ML estimates

ML-r²SCAN run on CaAgUVSe4 [P1] finished: predicted band gap = 0.28 eV
ML-r²SCAN run on a-Al2O3/MgIr interface (remark: a learned potential made the glass; this method failed a lab check) finished: effective work function = 3.48 eV
ML-r2SCAN+rVV10 with HSE06 band edges run on film of ZnGa2O4(110) on CuGaS2(101), lattice match 2 finished: valence offset (film less substrate) = -2.70 eV
ML-r2SCAN+U run on Sr6CoIr3O14 [Pccm] finished: predicted band gap = 0.00 eV
ML-DD-RSH-CAM run on MgCO3 [R-3c], Sc on Mg's site (remark: further charges may be stable) finished: transition level above valence band (0/-1) = 8.03 eV
ML-r2SCAN+rVV10 run on Rb5AgO2Cl2 [Cmmm] finished: mean electron mass = 0.65 electron masses
ML-r2SCAN+rVV10 with HSE06 band edges run on ScRh3(100)/orthorhombic perovskite BaTiO3(010) interface (remark: this method failed a lab check) finished: electron barrier = 0.18 eV
ML-r²SCAN run on NbV2Ga3 [Cmmm] finished: bulk modulus = 133 GPa
ML-r2SCAN+rVV10 run on SrF2(110)/Pd2Ge(10-11) interface (remark: this method failed a lab check) finished: work of separation = 0.65 J/m²
ML-HSE run on Ca2W3Se10 [C2/m], (100) surface, from the bulk band edges finished: ionization potential = 5.55 eV
ML-r2SCANh run on Al2Ca13O16 [C2/m] finished: predicted band gap = 5.17 eV
ML-r²SCAN run on SrZn(SeO4)2 [R-3] finished: static permittivity = 12.5